Calculated results with some random noise added

Compound & Symmetry & Case & Theory & Remark & Result \\
\hline
monoclinic HfO2 & - & one Zr atom in place of a host Hf atom next to Al at a site normally held by Hf & approximate HSE06 & - & binding energy (positive if they attract) (between neutral defects) 0.08 eV \\
monoclinic ZrO2 & P21/c & first-neighbour pair formed by Al substituting for Zr and substitutional Mg on the Zr site & approximate HSE06 & - & binding energy at E_F = mid-gap 0.05 eV \\
wurtzite GaN & - & complex of Ca substituting for Ga and As occupying one N site at nearest-neighbour separation & approximate HSE06 & As_N–Ca_Ga(+4) can rearrange into a lower defect; As_N–Ca_Ga(+4) may not be converged; As_N–Ca_Ga can rearrange into a lower defect; the host may rearrange around As_N–Ca_Ga(+4) & pair binding energy for a Fermi level at the valence band's top 1.79 eV \\
β-Si3N4 & - & substitutional Al on the Si sublattice paired with a vacancy on the N site & approximate HSE06 & - & binding energy associated with Al_Si(-1) + v_N(+1) → Al_Si–v_N(0) 1.28 eV \\